Q: What does ML-DFT-r2SCAN give for tetragonal La$_{2}$Ni$_{3}$FeSb$_{4}$ [P-4m2]?
A: The Poisson ratio is 0.319.